Formula	Theory	Remark	Interfacial cleavage energy [J m⁻²]
Os(0001)/spinel-structured ZnAl2O4(001)	ML-r²SCAN+rVV10	this method failed a lab check	1.09
Re(0001) on Zr-ended ZrB2(0001) (aluminium diboride structure)	ML-r²SCAN+rVV10	this method failed a lab check	4.98
Pt(111)/Ti-terminated orthorhombic perovskite-structured CaTiO3(010)	ML-r²SCAN+rVV10	this method failed a lab check	1.31
Ir(001)/CrB-structured YSi(111)	ML-r²SCAN+rVV10	this method failed a lab check	4.53
Ir(111)/K2NiF4-structured Sr2TiO4(001)	ML-r²SCAN+rVV10	this method failed a lab check	1.04
V(110) on V-ended VB2(0001) (aluminium diboride structure)	ML-r²SCAN+rVV10	this method failed a lab check	5.68
Hf(0001)/TiO2-terminated cubic perovskite-structured BaTiO3(001)	ML-r²SCAN+rVV10	this method failed a lab check	3.31
Cu3Au(111) on Ni2Si(210) (Co2Si structure)	ML-r²SCAN+rVV10	this method failed a lab check	3.16
CuPd(110)/FeSi-structured CoSi(110)	ML-r²SCAN+rVV10	this method failed a lab check	3.44
Ga(010)/MnP-structured PdSi(111)	ML-r²SCAN+rVV10	this method failed a lab check	2.14
Sn(100) on Al2SiO5(101) (andalusite structure)	ML-r²SCAN+rVV10	this method failed a lab check	0.43
Bi(0001) on Li3PO4(010) (lithiophosphate structure)	ML-r²SCAN+rVV10	this method failed a lab check	0.24
Li(110) on CaWO4(112) (scheelite structure)	ML-r²SCAN+rVV10	this method failed a lab check	1.04
Ir(111) on Mo2C(101) (ζ-Fe2N structure)	ML-r²SCAN+rVV10	this method failed a lab check	4.45
Pt3Sn(111) on ZrO2(100) (polar orthorhombic hafnia structure)	ML-r²SCAN+rVV10	this method failed a lab check	1.03
Ag(001)/Mg-terminated cubic perovskite-structured KMgF3(001)	ML-r²SCAN+rVV10	this method failed a lab check	0.47